Surrogate-model predictions

Calculations on Pnma LaBO3(011) on Pbam Ca2SnO4(010) with ML-predicted r²SCAN+rVV10 yield a work per unit area to separate the interface into two free surfaces of 1.8 J/m². With ML-predicted r²SCAN+rVV10, we obtain for I-42d SiO2(110) on R-3m Cs2O(0001) a work per unit area to separate the interface into two free surfaces of 0.55 J/m². Calculations on Pd₁₃Te₃(100) [Fd3̄m] on V(100) [Im3̄m] with ML-predicted r²SCAN+rVV10 yield a work per unit area to separate the interface into two free surfaces of 4.51 J/m². With ML-predicted r²SCAN+rVV10, we obtain for I-42d ZnCN2(110) on Fm-3m Na2Te(111) a work per unit area to separate the interface into two free surfaces of 0.4 J/m². With ML-predicted r²SCAN+rVV10, we obtain for La₂O₂Te(103) [I4/mmm] on CsICl₂(101̄1) [R3̄m] a work per unit area to separate the interface into two free surfaces of 1.11 J/m². With ML-predicted r²SCAN+rVV10, we obtain for GeTe(110) [Fm3̄m] on PrScO₃(001) [Pnma] a work per unit area to separate the interface into two free surfaces of 0.96 J/m². Calculations on MgBr₂(0001) [P3̄m1] on Ag₂BaS₂(0001) [P3̄m1] with ML-predicted r²SCAN+rVV10 yield a work per unit area to separate the interface into two free surfaces of 0.34 J/m². Calculations on PtIn₂(111) [Fm3̄m] on Zr₂Ni(110) [I4/mcm] with ML-predicted r²SCAN+rVV10 yield a work per unit area to separate the interface into two free surfaces of 2.76 J/m².